Estimates for ideal, clean interfaces

When F-43m SiC (100) covered by I4/m Ba2CaWO6 (001) is calculated with ML-predicted r2SCAN+rVV10, the work of separation W_sep is 3.33 J/m2.
We ran ML-predicted r2SCAN+rVV10 on Pmn2_1 Cu3PSe4 (010) covered by Pbam Y4C5 (010) (remark: this method failed a lab check: work of separation) and found that its work of separation W_sep is 3.21 J/m2.
When I4/mcm TlInSe2 (100) covered by Pmn2_1 AgCd2GaS4 (010) is calculated with ML-predicted r2SCAN+rVV10, the work of separation W_sep is 0.36 J/m2.
We ran ML-predicted r2SCAN+rVV10 on P6_3/mmc BN (0001) covered by Pmmn Cu3Al (001) (remark: this method failed a lab check: work of separation) and found that its work of separation W_sep is 0.54 J/m2.
When R-3m Pt3Te4(0001) on F-43m SiC(111)B is calculated with ML-predicted r2SCAN+rVV10 (remark: this method failed a lab check: work of separation), the work of separation W_sep is 0.83 J/m2.
We ran ML-predicted r2SCAN+rVV10 on I4/mmm MoSi2 (001) covered by P-3m1 TiTe2 (0001) and found that its work of separation W_sep is 0.81 J/m2.
When I-42d ZnGeAs2 (100) covered by P-42_1c Pd4Se (001) is calculated with ML-predicted r2SCAN+rVV10 (remark: this method failed a lab check: work of separation), the work of separation W_sep is 2.53 J/m2.
We ran ML-predicted r2SCAN+rVV10 on P42/ncm AuBr(001) on P-4m2 InGaP2(112) [zincblende (110)] and found that its work of separation W_sep is 0.24 J/m2.
When P-31m SrSb2O6 (11-20) covered by P6_3mc GaN (10-10) is calculated with ML-predicted r2SCAN+rVV10, the work of separation W_sep is 2.21 J/m2.
When P-6m2 LiPd(10-11) on P63/mmc WSe2(0001) is calculated with ML-predicted r2SCAN+rVV10 (remark: this method failed a lab check: work of separation), the work of separation W_sep is 0.96 J/m2.
We ran ML-predicted r2SCAN+rVV10 on Pmmn RuB2 (110) covered by P6_3/mmc Mg (0001) and found that its work of separation W_sep is 2.64 J/m2.
When P-3m1 Ni2In3(10-10) on P-31c Ti3O(0001) is calculated with ML-predicted r2SCAN+rVV10, the work of separation W_sep is 3.84 J/m2.